Estimates, from a fitted model

# ML-estimated electrical resistivity [μΩ·cm]; ML-estimated ΔH_f [eV/atom]; ML-estimated rigidity modulus [GPa]
CoNi3O (Pm-3m, cubic): 49 -0.42 65
ScP3: 100 -0.82 53
Zr3Si5: 43 -0.80 100
TbGe6Fe3Rh3: 200 -0.48 76
EuCe6: 130 -0.05 12
BeNi2Te4: 74 -0.30 26
LaFeB4: 80 -0.54 140
Mn3Si0.25P0.75: 260 -0.39 76
Pd3Si13: 54 -0.17 60
Rb0.95K0.05Ni2Se2: 210 -0.63 16
SrCo2N2: 62 -0.47 52
CeLu2CoSi2: 130 -0.74 46
Ni0.15Co0.85Te1.77: 90 -0.24 36
GdSn2Au2 (I4/mmm, tetragonal): 36 -0.56 25
TmLu2Ti4Os6Pt: 67 -0.62 80